# Values estimated by a neural network for possibly hypothetical materials (not simulated directly)

- amorphous 86.5TiO2-9.4MgO-4.2Al2O3 (mol%): ML-r²SCAN+rVV10 (remark: a learned potential made the glass) density 3.8 g/cc
- amorphous 75.8TeO2-16.1Nb2O5-8.1Al2O3 (mol%): ML-r²SCAN+rVV10 (remark: a learned potential made the glass) density 5.0 g/cc
- amorphous Ge11Sb8Te75Se6: ML-r²SCAN+rVV10 (remark: a learned potential made the glass) density 5.6 g/cc
- amorphous Al0.79Ta0.13B0.08O0.974N0.437: ML-r²SCAN+rVV10 (remark: a learned potential made the glass) density 4.2 g/cc
- amorphous Si52Mg43B5 oxide: ML-r²SCAN+rVV10 (remark: a learned potential made the glass) density 2.7 g/cc
- amorphous 53SnO2-47TeO2 (mol%): ML-r²SCAN+rVV10 (remark: a learned potential made the glass) density 5.9 g/cc
- amorphous Ir91Ge9 oxide: ML-r²SCAN+rVV10 (remark: a learned potential made the glass) density 8.0 g/cc
- amorphous Ge6S53Se41: ML-r²SCAN+rVV10 (remark: a learned potential made the glass) density 3.1 g/cc
- amorphous La75Fe25 oxide: ML-r²SCAN+rVV10 (remark: a learned potential made the glass) density 6.1 g/cc
- amorphous 70Bi2O3-17Al2O3-13Nb2O5 (mol%): ML-r²SCAN+rVV10 (remark: a learned potential made the glass) density 7.4 g/cc
- amorphous Al63Hf26Y11 oxide: ML-r²SCAN+rVV10 (remark: a learned potential made the glass) density 5.4 g/cc
- amorphous Ge41Te25Se13S21: ML-r²SCAN+rVV10 (remark: a learned potential made the glass) density 4.5 g/cc
- amorphous 88.3SiO2-7.3Li2O-4.5B2O3 (mol%): ML-r²SCAN+rVV10 (remark: a learned potential made the glass) density 2.2 g/cc
- amorphous 58.4GeO2-33.5ZrO2-8.1Bi2O3 (mol%): ML-r²SCAN+rVV10 (remark: a learned potential made the glass) density 5.2 g/cc
- amorphous Sb15Ga10Se61S14: ML-r²SCAN+rVV10 (remark: a learned potential made the glass) density 4.5 g/cc
- amorphous 34.2Lu2O3-65.8BaO (mol%): ML-r²SCAN+rVV10 (remark: a learned potential made the glass) density 7.0 g/cc
- amorphous Sb26Ge6In64Te4: ML-r²SCAN+rVV10 (remark: a learned potential made the glass) density 6.5 g/cc
- amorphous Zr12Sn9Te79: ML-r²SCAN+rVV10 (remark: a learned potential made the glass) density 5.7 g/cc
- amorphous 75In2O3-16Ga2O3-9Al2O3 (mol%): ML-r²SCAN+rVV10 (remark: a learned potential made the glass) density 6.4 g/cc
- amorphous W52Cu22N21Hf5: ML-r²SCAN (remark: a learned potential made the glass) density 14.9 g/cc
- amorphous Si0.75B0.25O1.532N0.229: ML-r²SCAN+rVV10 (remark: a learned potential made the glass) density 2.2 g/cc
- amorphous 42.9In2O3-31.4ZnO-25.7SrO (mol%): ML-r²SCAN+rVV10 (remark: a learned potential made the glass) density 6.2 g/cc
- amorphous 96.4HfO2-1.5Sc2O3-2SiO2 (mol%): ML-r²SCAN+rVV10 (remark: a learned potential made the glass) density 9.3 g/cc
- amorphous Si0.88Mg0.12O0.844N0.691: ML-r²SCAN+rVV10 (remark: a learned potential made the glass) density 2.7 g/cc
- amorphous 80SiO2-17.4GeO2-2.6Al2O3 (mol%): ML-r²SCAN+rVV10 (remark: a learned potential made the glass) density 2.5 g/cc
- amorphous Nb65B26W9: ML-r²SCAN (remark: a learned potential made the glass) density 8.7 g/cc
- amorphous 71.8HfO2-23.1Ta2O5-5.1Al2O3 (mol%): ML-r²SCAN+rVV10 (remark: a learned potential made the glass) density 8.5 g/cc
- amorphous Sb21Ge11Te57S11: ML-r²SCAN+rVV10 (remark: a learned potential made the glass) density 5.4 g/cc
- amorphous Sn13Te87: ML-r²SCAN+rVV10 (remark: a learned potential made the glass) density 5.9 g/cc
- amorphous Zr56Ni38Ga6: ML-r²SCAN (remark: a learned potential made the glass) density 7.3 g/cc
- amorphous Fe52P40Hf8: ML-r²SCAN (remark: a learned potential made the glass) density 7.2 g/cc
- amorphous 45.6Lu2O3-29.8Al2O3-24.6TiO2 (mol%): ML-r²SCAN+rVV10 (remark: a learned potential made the glass) density 6.8 g/cc